Rough figures, taken from calculations and perturbed at random

wurtzite GaN, complex of a Fe_Ga substitution and In in place of one Ga atom by approximate HSE06 => binding energy (positive if they attract) (Fe_Ga(0) + In_Ga(0) + h⁺ → Fe_Ga–In_Ga(+1)) -0.02 eV
polar orthorhombic HfO2, La occupying one Hf site directly beside Si substituting for Hf by approximate HSE06 (remark: the host may rearrange around La_Hf–Si_Hf(+1)) => binding energy (positive if they attract) (La_Hf(0) + Si_Hf(+1) → La_Hf–Si_Hf(+1)) 0.56 eV
4H-SiC (P63mc), Ti_Si substitutional defect directly beside Be substituting for Si by approximate HSE06 => equilibrium binding energy at the valence band's top 0.29 eV
monoclinic ZrO2, Sr_Zr-V_O complex by approximate HSE06 (remark: the host may rearrange around Sr_Zr(0)) => binding energy (positive if they attract) (between neutral defects) 6.79 eV